Estimated by a model fitted to DFT

ML-estimated r2SCAN+rVV10 run on cubic NiAl(110) on top of tetragonal IrO2(110) finished: interfacial work of separation = 3.1 J m⁻²
ML-estimated r2SCAN+rVV10 run on cubic TaC(100) on top of orthorhombic ZrGe2(021) finished: interfacial work of separation = 1.5 J m⁻²
ML-estimated r2SCAN+rVV10 run on hexagonal MoC(10-10) on top of tetragonal TaP(001) finished: interfacial work of separation = 5.6 J m⁻²
ML-estimated r2SCAN+rVV10 run on Pnma TaVO5(010) on R-3m KTbS2(0001) finished: interfacial work of separation = 0.4 J m⁻²
ML-estimated r2SCAN+rVV10 run on cubic ThTe(110) on top of tetragonal InGaP2(100) [zincblende (110)] (remark: this method failed a lab check: work of separation) finished: interfacial work of separation = 1.7 J m⁻²
ML-estimated r2SCAN+rVV10 run on tetragonal MoO2(101) on top of tetragonal CuAl2(211) finished: interfacial work of separation = 2.2 J m⁻²
ML-estimated r2SCAN+rVV10 run on cubic ScPt3(111) on top of trigonal Ti2O(0001) finished: interfacial work of separation = 5.5 J m⁻²
ML-estimated r2SCAN+rVV10 run on I4/mmm Pt2Si(112) on Pm-3m TmMg(100) finished: interfacial work of separation = 3.9 J m⁻²
ML-estimated r2SCAN+rVV10 run on hexagonal YSi2(11-20) on top of monoclinic TaSe3(10-1) finished: interfacial work of separation = 0.5 J m⁻²
ML-estimated r2SCAN+rVV10 run on orthorhombic BaCO3(101) on top of orthorhombic NaMgF3(010) finished: interfacial work of separation = 0.7 J m⁻²
ML-estimated r2SCAN+rVV10 run on orthorhombic CaPtO3(011) on top of orthorhombic InBr(010) finished: interfacial work of separation = 1.3 J m⁻²
ML-estimated r2SCAN+rVV10 run on tetragonal MgGeAs2(110) on top of tetragonal AgGaSe2(110) finished: interfacial work of separation = 1.2 J m⁻²
ML-estimated r2SCAN+rVV10 run on rhombohedral PtCoO2(0001) on top of monoclinic Cu2SiS3(010) (remark: this method failed a lab check: work of separation) finished: interfacial work of separation = 3.4 J m⁻²
ML-estimated r2SCAN+rVV10 run on cubic LaH2(111) on top of cubic ThO2(111) (remark: this method failed a lab check: work of separation) finished: interfacial work of separation = 1.6 J m⁻²
ML-estimated r2SCAN+rVV10 run on cubic ScPt3(100) on top of hexagonal TaSi2(0001) finished: interfacial work of separation = 4.7 J m⁻²
ML-estimated r2SCAN+rVV10 run on interface between Ga(010) and LiTaO3(11−20) (remark: this method failed a lab check: a work of adhesion's change between two substrates) finished: interfacial work of separation = 0.9 J m⁻²
ML-estimated r2SCAN+rVV10 run on R-3m NaInS2(10-14) on Pm-3m PbTiO3(100) finished: interfacial work of separation = 1.2 J m⁻²
ML-estimated r2SCAN+rVV10 run on rhombohedral ZnTiO3(0001) on top of cubic Rb2Se(111) finished: interfacial work of separation = 0.7 J m⁻²
ML-estimated r2SCAN+rVV10 run on C2/m TaSb2(20-1) on I-42m Cu2CdGeTe4(110) (remark: this method failed a lab check: work of separation) finished: interfacial work of separation = 0.8 J m⁻²
ML-estimated r2SCAN+rVV10 run on cubic Pd(111) on top of rhombohedral RbLuSe2(10-14) (remark: this method failed a lab check: work of separation) finished: interfacial work of separation = 1.4 J m⁻²
ML-estimated r2SCAN+rVV10 run on P21/m TaS3(10-2) on P4/mcc NbTe4(100) finished: interfacial work of separation = 0.2 J m⁻²
ML-estimated r2SCAN+rVV10 run on cubic NbN(100) on top of tetragonal MnPt(101) finished: interfacial work of separation = 2.2 J m⁻²
ML-estimated r2SCAN+rVV10 run on orthorhombic YGe(010) on top of rhombohedral NaHoS2(0001) (remark: this method failed a lab check: work of separation) finished: interfacial work of separation = 0.9 J m⁻²
ML-estimated r2SCAN+rVV10 run on cubic SrTl(100) on top of cubic Cr3Si(100) finished: interfacial work of separation = 2.1 J m⁻²
ML-estimated r2SCAN+rVV10 run on P-6m2 ZrTe(10-10) on F-43m InAs(100) (remark: this method failed a lab check: work of separation) finished: interfacial work of separation = 0.4 J m⁻²
ML-estimated r2SCAN+rVV10 run on cubic Mo(100) on top of hexagonal WN(10-12) finished: interfacial work of separation = 4.9 J m⁻²
ML-estimated r2SCAN+rVV10 run on monoclinic Ca3V2O8(100) on top of tetragonal CaGeN2(100) finished: interfacial work of separation = 1.9 J m⁻²
ML-estimated r2SCAN+rVV10 run on cubic Mo3Si(100) on top of monoclinic In2Ge2O7(010) (remark: this method failed a lab check: work of separation) finished: interfacial work of separation = 2.3 J m⁻²
ML-estimated r2SCAN+rVV10 run on cubic BaSnO3(110) on top of tetragonal SrS2(001) finished: interfacial work of separation = 1.4 J m⁻²
ML-estimated r2SCAN+rVV10 run on cubic Pt(111) on top of cubic ErMg(111) finished: interfacial work of separation = 4.8 J m⁻²
ML-estimated r2SCAN+rVV10 run on Cmcm HfTe5(010) on P-3m1 Ti2O(0001) finished: interfacial work of separation = 2 J m⁻²
ML-estimated r2SCAN+rVV10 run on rhombohedral Bi4Se3(0001) on top of orthorhombic Cu2SnTe3(101) finished: interfacial work of separation = 0.5 J m⁻²